Machine-learning estimates, not calculations

Crystal	Theory	Remark	Work of separation [J/m²]
P63/mcm Zr5Si3(0001) on P63/m Si3N4(0001)	surrogate r²SCAN+rVV10	this method failed a lab check: work of separation	3.99
tetragonal HfH2(101) covered by orthorhombic Cr3C2(001)	surrogate r²SCAN+rVV10	-	3.4
orthorhombic Nb3B4(001) covered by β′-TaRu(110)	surrogate r²SCAN+rVV10	-	5.08
I4/mmm WSi2(110) on P-6m2 MoC(11-20)	surrogate r²SCAN+rVV10	-	3.8
brownmillerite Ba2In2O5(100) covered by tetragonal InGaSb2(112) [zincblende (110)]	surrogate r²SCAN+rVV10	-	1.95
P21/c HfO2(11-1) on Fm-3m LuN(100)	surrogate r²SCAN+rVV10	-	1.29
Hf(0001)/ζ-Fe2N-type V2C(110) stack	surrogate r²SCAN+rVV10	this method has passed no lab check, and failed one on pairs that react	4.24
tetragonal CuAlS2(110) covered by bcc Mo(110)	surrogate r²SCAN+rVV10	this method failed a lab check: work of separation	2.19
trigonal Ge2As2Te5(0001) covered by hexagonal Cr2AlC(0001)	surrogate r²SCAN+rVV10	this method failed a lab check: work of separation	2.26
fcc Cu(111) covered by cubic Laves phase YPt2(110)	surrogate r²SCAN+rVV10	-	3.15
hexagonal Pt2Ge(10-10) covered by TaN(11-20) (P-6m2)	surrogate r²SCAN+rVV10	-	3.46
monoclinic ZrO2(111) covered by tetragonal TiAl(110)	surrogate r²SCAN+rVV10	this method failed a lab check: work of separation	1.64